# Estimates from a network trained on simulations for materials that may not exist (not first-principles results)

## amorphous Sn44In39Zr14Ge3 oxide
ML-r2SCAN results
remark: a learned potential made the glass
static dielectric constant: 16.1

## YRh2Au3 in Imm2, No. 44
ML-r2SCAN results
shear modulus: 51 GPa

## CaNiGeN in P4/nmm, No. 129, (112) slab
ML-r2SCAN results
work function: 3.55 eV

## TaOF3 in Cc
ML-r2SCAN results
electronic permittivity: 2.85

## amorphous Ta26Ge23Se51
ML-r2SCAN+rVV10 results
remark: a learned potential made the glass
Young's modulus: 45.3 GPa

## Ag6TaNbO8 in P-4m2, No. 115
ML-r2SCAN and r2SCAN+rVV10 results
static permittivity: 10.2

## (HfO2)0.724(Li2O)0.227(TiO2)0.049 glass
ML-r2SCAN results
remark: a learned potential made the glass
static dielectric constant: 16.7

## (Al2O3)0.562(MgO)0.25(GeO2)0.188 glass
ML-r2SCAN+rVV10 results
remark: a learned potential made the glass
density: 3.37 g/cm³